Machine-learning estimates, not calculations

{"compound": "cubic CaTe(100)/orthorhombic MgB₄(101) junction", "method": "ML-predicted r²SCAN+rVV10", "work of separation [J/m²]": 1}
{"compound": "orthorhombic Y₃Ge₅(011)/AlB2-type YSi₂(101̄0) junction", "method": "ML-predicted r²SCAN+rVV10", "work of separation [J/m²]": 1.8}
{"compound": "orthorhombic Ru₅Si₃(010)/rhombohedral RbLuSe₂(0001) junction", "method": "ML-predicted r²SCAN+rVV10", "remark": "this method failed a lab check: work of separation", "work of separation [J/m²]": 0.5}
{"compound": "trigonal NiTe₂(0001)/CrB-type TaB(010) junction", "method": "ML-predicted r²SCAN+rVV10", "work of separation [J/m²]": 3}
{"compound": "rhombohedral Zr₃O(0001)/rhombohedral ZnSnF₆(011̄2) junction", "method": "ML-predicted r²SCAN+rVV10", "remark": "this method failed a lab check: work of separation", "work of separation [J/m²]": 4}
{"compound": "P63/mmc Co(0001) on I-42d CuAlS2(110)", "method": "ML-predicted r²SCAN+rVV10", "remark": "this method failed a lab check: work of separation", "work of separation [J/m²]": 1.6}
{"compound": "cubic Cs₂PtCl₆(100)/SiO₂(110) (I4̄2d) junction", "method": "ML-predicted r²SCAN+rVV10", "work of separation [J/m²]": 0.8}
{"compound": "hexagonal Ti(0001)/rhombohedral NaTmS₂(101̄4) junction", "method": "ML-predicted r²SCAN+rVV10", "remark": "this method failed a lab check: work of separation", "work of separation [J/m²]": 1.9}
{"compound": "cubic YMg(110)/orthorhombic GeSe(001) junction", "method": "ML-predicted r²SCAN+rVV10", "remark": "this method failed a lab check: work of separation", "work of separation [J/m²]": 1.7}
{"compound": "K(110) on YTaO4(−111) (M′-fergusonite structure)", "method": "ML-predicted r²SCAN+rVV10", "remark": "this method failed a lab check: a work of adhesion's change between two substrates", "work of separation [J/m²]": 0.6}
{"compound": "Co(0001) on PdSi(011)", "method": "ML-predicted r²SCAN+rVV10", "remark": "this method has passed no lab check, and failed one on pairs that react", "work of separation [J/m²]": 3.3}
{"compound": "orthorhombic TiSi(001)/hexagonal MoC(101̄1) junction", "method": "ML-predicted r²SCAN+rVV10", "work of separation [J/m²]": 3.7}
{"compound": "cubic ScAl₃(111)/fcc Pt(111) junction", "method": "ML-predicted r²SCAN+rVV10", "work of separation [J/m²]": 4.7}
{"compound": "orthorhombic CaTi₂O₄(001)/tetragonal InPS₄(100) junction", "method": "ML-predicted r²SCAN+rVV10", "remark": "this method failed a lab check: work of separation", "work of separation [J/m²]": 1.9}
{"compound": "hexagonal Cr₂AlC(101̄0)/rhombohedral Y₂C(101̄4) junction", "method": "ML-predicted r²SCAN+rVV10", "work of separation [J/m²]": 1.9}
{"compound": "hexagonal Y₅Ge₃(0001)/hexagonal NbSi₂(0001) junction", "method": "ML-predicted r²SCAN+rVV10", "work of separation [J/m²]": 2.7}